(010) SrAl2SiO3N2 surface (P212121, no. 19), from the bulk band edges | ML-HSE | ionization potential 6.1 eV
CdRuTeO6 (Pm, no. 6) | ML-r²SCAN | isotopically pure average lattice thermal conductivity at 300 K (r2SCAN, BTE) 6 W/(m·K)
(100) Hf21Mg12SiNi14 surface (P21/c, no. 14) | ML-RPBE | ΔE_CO* (RPBE) -1.8 eV
Tl2CdBr2F2 (I4/mmm) | ML-r2SCAN+rVV10 | effective mass of holes 1.2 m0
melt-quenched amorphous Si0.5Hf0.5O2 | ML-r2SCAN with HSE06's shift (remark: a learned potential made the glass; this method failed a lab check) | predicted E_Tauc 6.0 eV
Zn0.625Cd0.375Te–In0.4375Al0.5625As0.9375Sb0.0625 heterointerface, coherently strained to (001)-oriented InAs | ML-HSE06 + SOC (remark: this method failed a lab check) | barrier height for holes going from Zn0.625Cd0.375Te to In0.4375Al0.5625As0.9375Sb0.0625 0.1 eV
Zn3TiTe5 (P21/c) | ML-r2SCAN and r2SCAN+rVV10 | static ε_r 17
BaCoF4 (I4/mcm) | ML-r²SCAN | static ε_r 10
Hf2Y2O7/single-layer MoS2 heterojunction | ML-r2SCAN with hybrid band edges (remark: a learned potential made the glass; this method failed a lab check) | conduction band offset (CBO, Hf2Y2O7 minus MoS2) 3.1 eV
trigonal Ti2O(0001)/tetragonal HgCdTe2(100) [zincblende (110)] | ML-r2SCAN+rVV10 with HSE06 band edges (remark: this method failed a lab check) | n-type SBH -0.6 eV
Ca6Si2Se (P21/c, no. 14) | ML-r²SCAN | G 22 GPa
CoGaF5 (Pmc21, no. 26) | ML-r2SCAN+U and HSE06 | static ε_r 6.5
Ba2CrZnO6 (R3m, no. 160) | ML-r2SCAN+U (remark: without LO-TO splitting) | maximum zone-center phonon frequency (no LO-TO splitting) 815 cm-1
CaHg2Sb2 (I41/amd), temperature: 300 | ML-r²SCAN | isotopically pure average lattice thermal conductivity at 300 K (r2SCAN, BTE) 0.6 W/(m·K)
Mg3ZnS4 (P-43m), N on S's site | ML-r2SCAN with HSE06 band edges (remark: further charges may be stable) | charge-state transition level (0/-1) referenced to the VBM 1.2 eV
largely disordered NiTl gate electrode on ZrO2 | ML-r²SCAN (remark: a learned potential made the glass; this method failed a lab check) | effective gate work function φ_m,eff 4.0 eV